Surrogate-model predictions

crystal	theory	remark	result
Ga (010) bonded to VB (101)	ML-estimated r2SCAN+rVV10	this method has passed no lab check, and failed one on pairs that react	reversible work per unit area to separate the interface into two free surfaces 2.89 J/m2
R$\bar{3}$m GaGeTe (0001) on a P4$_{1}$2$_{1}$2 SiO$_{2}$ (001) substrate	ML-estimated r2SCAN+rVV10	-	work per unit area to separate the interface into two free surfaces 0.57 J/m2
P6$_{3}$/mmc V$_{2}$AlC (0001) on an I4$_{1}$/amd Sn (110) substrate	ML-estimated r2SCAN+rVV10	-	work per unit area to separate the interface into two free surfaces 3.12 J/m2
P6$_{3}$/mmc InGaO$_{3}$ (11$\bar{2}$0) on a Pbcn Rh$_{2}$S$_{3}$ (100) substrate	ML-estimated r2SCAN+rVV10	-	work per unit area to separate the interface into two free surfaces 1.28 J/m2
Pm$\bar{3}$m RuAl (100) on a P6$_{3}$/mmc TiSe (10$\bar{1}$0) substrate	ML-estimated r2SCAN+rVV10	-	work per unit area to separate the interface into two free surfaces 4.09 J/m2
R$\bar{3}$m NaInS$_{2}$ (10$\bar{1}$4) on a F$\bar{4}$3m GaP (110) substrate	ML-estimated r2SCAN+rVV10	-	work per unit area to separate the interface into two free surfaces 0.67 J/m2
Im$\bar{3}$m K (110) on a Cmcm TiSi$_{2}$ (010) substrate	ML-estimated r2SCAN+rVV10	-	work per unit area to separate the interface into two free surfaces 1.11 J/m2
Fm$\bar{3}$m PtSn$_{2}$ (111) on a Fm$\bar{3}$m BaO (100) substrate	ML-estimated r2SCAN+rVV10	this method failed a lab check: work of separation	work per unit area to separate the interface into two free surfaces 0.79 J/m2
Fm$\bar{3}$m HoS (100) on a Fm$\bar{3}$m Cu (100) substrate	ML-estimated r2SCAN+rVV10	-	work per unit area to separate the interface into two free surfaces 1.72 J/m2
Pm-3m NdCd(111) on P63/mmc MoTe2(0001)	ML-estimated r2SCAN+rVV10	this method failed a lab check: work of separation	work per unit area to separate the interface into two free surfaces 1.09 J/m2
P6$_{3}$/mcm Sc$_{5}$Si$_{3}$ (0001) on a P$\bar{3}$m1 Er$_{2}$O$_{2}$Se (0001) substrate	ML-estimated r2SCAN+rVV10	this method failed a lab check: work of separation	work per unit area to separate the interface into two free surfaces 1.91 J/m2
R-3m B6O(0001) on Ibam SiS2(100)	ML-estimated r2SCAN+rVV10	-	work per unit area to separate the interface into two free surfaces 0.99 J/m2
Im$\bar{3}$m Nb (111) on a Fd$\bar{3}$m LaPt$_{2}$ (111) substrate	ML-estimated r2SCAN+rVV10	-	work per unit area to separate the interface into two free surfaces 3 J/m2
P6$_{3}$/mmc VP (10$\bar{1}$0) on an I4/mmm K$_{2}$UO$_{4}$ (001) substrate	ML-estimated r2SCAN+rVV10	this method failed a lab check: work of separation	work per unit area to separate the interface into two free surfaces 0.32 J/m2
Pm-3m MgPd(100) on Pm-3m Ti3AlC(100)	ML-estimated r2SCAN+rVV10	-	work per unit area to separate the interface into two free surfaces 3.54 J/m2
Im$\bar{3}$m Fe (110) on a P6/mmm TiB$_{2}$ (10$\bar{1}$2) substrate	ML-estimated r2SCAN+rVV10	-	work per unit area to separate the interface into two free surfaces 4.04 J/m2
P63/m Sr3GaN3(0001) on Fd-3m C(111)	ML-estimated r2SCAN+rVV10	-	work per unit area to separate the interface into two free surfaces 2.66 J/m2
P6$_{3}$/mmc YCuO$_{2}$ (10$\bar{1}$0) on a P4/ncc Sr$_{3}$SiO$_{5}$ (100) substrate	ML-estimated r2SCAN+rVV10	-	work per unit area to separate the interface into two free surfaces 0.78 J/m2
P-3m1 Ta2C(10-10) on Pm-3m BaSnO3(100)	ML-estimated r2SCAN+rVV10	this method failed a lab check: work of separation	work per unit area to separate the interface into two free surfaces 3.27 J/m2
Im-3m V(110) on Pm-3m SrMg(111)	ML-estimated r2SCAN+rVV10	-	work per unit area to separate the interface into two free surfaces 2.28 J/m2
Fm-3m ScS(100) on Pm-3m ZrRh3(100)	ML-estimated r2SCAN+rVV10	-	work per unit area to separate the interface into two free surfaces 2.86 J/m2
Pm-3m CoGa(110) on P3221 SiO2(01-11)	ML-estimated r2SCAN+rVV10	this method failed a lab check: work of separation	work per unit area to separate the interface into two free surfaces 1.45 J/m2
F$\bar{4}$3m GaN (100) on a Pmn2$_{1}$ Te$_{2}$SO$_{7}$ (010) substrate	ML-estimated r2SCAN+rVV10	-	work per unit area to separate the interface into two free surfaces 0.71 J/m2
Cmc2$_{1}$ BaMgF$_{4}$ (010) on an I4mm BaSrTi$_{2}$O$_{6}$ (100) [perovskite (110)] substrate	ML-estimated r2SCAN+rVV10	-	work per unit area to separate the interface into two free surfaces 0.78 J/m2